Surrogate-model predictions for possibly hypothetical materials (not simulated directly).

compound & method & remark & E_form [eV per atom] \\
\hline
amorphous Si76Al20Ca4 oxide & ML-r2SCAN+rVV10 & a learned potential made the glass & -3.01 \\
amorphous Fe56B23Nb6Ge15 & ML-r2SCAN & a learned potential made the glass & 0.01 \\